Surrogate-model predictions for known or invented materials

Within ML-HSEsol, Cs₂Sn₄TeI₈ (I4/m, #87) is found to have a static k value of 21.7. Within ML-r2SCAN+U and HSE06, Fe₆OF₁₁ (Amm2, #38) is found to have a static k value of 8.1. Within ML-r2SCAN and r2SCAN+rVV10, Ca₇BeSe₇S (Immm, #71) is found to have a static k value of 12.5. Within ML-r2SCANh, LiBaAgSiO₄ (I4̄, #82) is found to have a static k value of 11.3.